About these data: all values are estimated by a machine-learned model of the named method and are neither calculated nor measured. Some random noise has been added.

The short answer is that the ML-estimated r2SCAN segregation energy (best interface site versus semiconductor bulk, negative values favour pile-up) for an interface between NiAs (NiAs type) and SiGe(001) containing substitutional B (remark: an idealized interface) is -0.2 eV.
The bulk-to-interface segregation energy for B at a site normally held by Si located at the SiGe(110)/NbPt2 boundary (remark: an idealized interface), according to ML-estimated r2SCAN, is -0.8 eV.
Note that the ML-estimated r2SCAN segregation energy (final minus initial energy as the dopant leaves the semiconductor interior for the best interface site) for an extra Sc atom between lattice sites at the interface between PtSn4 and Si(110) (remark: an idealized interface) is -2.3 eV.
Result for Ga on the Si sublattice located at the SiGe(001)/ScGe boundary (remark: an idealized interface), ML-estimated r2SCAN level, interfacial segregation energy: about -0.66 eV.
